Calculated results with some random noise added

{"formula": "monoclinic HfO2", "sg": "P21/c", "case": "Ba on Hf's site next to interstitial H", "xc": "approximate hybrid DFT (HSE06)", "complex binding energy (Ba(Hf)²⁻ + H(i)⁻ ⇌ (Ba(Hf)-H(i))³⁻, energy released on pairing) [eV]": 0.14}